ML estimates for possibly hypothetical materials (not first-principles results):

amorphous Si54Sn27La19 oxide; ML-r²SCAN (remark: a learned potential made the glass); formation energy per atom (ΔEf) -2.81 eV atom⁻¹
KTaxNb1−xO3 (x = 0.75)/CaTiO3 grown on BiInO3(001); an ML model of a dielectric-dependent hybrid + spin-orbit coupling (remark: this method failed a lab check); barrier height for holes going from the first layer to the second layer -0.04 eV
Ti2CCl2/ML phosphorene junction; ML-r2SCAN+rVV10 with HSE06 band edges (remark: this method failed a lab check); n-type Schottky barrier height 0.81 eV
BiTl3Te (P21/m, monoclinic); ML-r2SCAN+rVV10; modulus of elasticity in shear 9.6 GPa
tetragonal CsAgO (101)/tetragonal PbTiO3 (100) interface; ML-r2SCAN+rVV10 with HSE06 band edges; barrier height for holes going from the film to the substrate 0.08 eV
PdNiSi4 (P21/c, monoclinic); ML-r²SCAN (remark: without LO-TO splitting); highest Γ-point phonon frequency 410 1/cm
cubic Si (110)/cubic SrTiO3 (110) interface; ML-r2SCAN+rVV10 with HSE06 band edges; barrier height for holes going from the film to the substrate 2.96 eV
crystalline Zr on amorphous Al2O3; ML-r²SCAN (remark: a learned potential made the glass); unrelaxed interfacial separation energy per unit area 3.96 J/m^2
LaCr6Se8 (R-3), (11-20) surface; ML-r²SCAN; specific surface energy 0.51 J/m^2
CrLiFrO4 (P21/c, monoclinic); ML-r²SCAN; total (electronic + ionic) dielectric constant 6.7
Sr5Mg4Ge4 (I4/m); ML-r²SCAN; electron-phonon resistivity at 300 K 112 μΩ-cm
Mo3Pt/SiO2; ML-r²SCAN (remark: a learned potential made the glass; this method failed a lab check); metal gate effective work function 4.27 eV
SrZr0.5Hf0.5O3/BaHf0.25Ti0.75O3 on KNbO3(001); an ML model of a dielectric-dependent hybrid + spin-orbit coupling (remark: this method failed a lab check); barrier height for holes going from the first layer to the second layer -0.54 eV
Mg2ScO5B (P2/m, monoclinic), oxygen vacancy hopping, ion charge: -2, path: the easiest; ML-HSE06 on a learned potential's paths; activation energy for migration 0.91 eV
TaNbCrMn (P4mm); ML-r²SCAN; predicted electronic band gap 0.00 eV
tetragonal V3B2 (100) on monoclinic ZrO2 (11-1); ML-r2SCAN+rVV10 with HSE06 band edges (remark: this method failed a lab check); n-type Schottky barrier height 1.10 eV
(0 0 1)-oriented As8SnTa3O21 surface (C2, monoclinic); ML-r²SCAN; specific surface energy 0.15 J/m^2
(1 3 1)-oriented NiBSb2 surface (Cmmm, orthorhombic); ML-GGA-PBEsol; specific surface energy 0.58 J/m^2
GeAs2O7 (P-1), O migration by the vacancy mechanism, charge: -2, path: the easiest; ML-HSE06 on a learned potential's paths; activation energy for migration 1.03 eV
Ir3Y on amorphous ZrO2; ML-r²SCAN (remark: a learned potential made the glass); unrelaxed interfacial separation energy per unit area 3.19 J/m^2
Zn2PtTi (F-43m, cubic); ML-r²SCAN; formation enthalpy -0.56 eV atom⁻¹
Na (110)/HfSiO4 (100) interface; ML-r2SCAN+rVV10 with HSE06 band edges; n-type Schottky barrier height 1.62 eV
orthorhombic BaCu2S2 (101) on hexagonal Ti (10-11); ML-r2SCAN+rVV10 (remark: this method failed a lab check); work of separation 2.93 J/m^2
non-crystalline Se48As20Te20Si12; an ML model of a learned potential; mass density 4.16 g/cm³
ZnAgKCl4 (P21/m, monoclinic); ML-r2SCAN+rVV10; formation enthalpy -1.45 eV atom⁻¹
KNbO3/AgNbO3 grown on Ba0.5Pb0.5TiO3(001); an ML model of a dielectric-dependent hybrid + spin-orbit coupling (remark: this method failed a lab check); barrier height for holes going from the first layer to the second layer -0.71 eV
amorphous Al59La31B10 oxide; ML-r2SCAN with HSE06's shift (remark: a learned potential made the glass; this method failed a lab check); predicted Tauc gap energy ET 6.07 eV
MnCo2S4 (Imma, orthorhombic); ML-r²SCAN; modulus of elasticity in shear 46.2 GPa
non-crystalline GaO1.04N0.31; ML-r²SCAN (remark: a learned potential made the glass); predicted electronic gap counting tail states 2.46 eV
ZnCN2 (I-43m, cubic); ML-HSE; high-frequency relative permittivity 3.17
Pt3Sn (111)/CaO (001) interface; ML-r2SCAN+rVV10 with HSE06 band edges; n-type Schottky barrier height 3.01 eV
IrAgCs2Cl6 (P-3m1, trigonal); ML-HSE; predicted electronic band gap 3.36 eV